# Neural-network predictions for known or invented materials (not calculations)

Compound & Space group & Method & Result \\
\hline
Ca4Sb2O & P21/m, monoclinic & ML-r2SCAN+rVV10 & atomization energy per atom with SOC 4.21 eV per atom \\
RbPbMnI5 & C2/c & ML-r2SCAN+U+rVV10 & formation energy E_f calculated with spin–orbit coupling (SOC) -0.93 eV per atom \\
BaCa3Cu8(LuO3)8 & P222, orthorhombic & ML-r2SCAN+U & max. atomic-sphere spin moment m_s 0.62 μ_B \\
FeNi4Pd2Rh2 & Immm, orthorhombic & ML-DFT-r2SCAN & 33 component of the elastic stiffness tensor in Voigt notation 289 GPa \\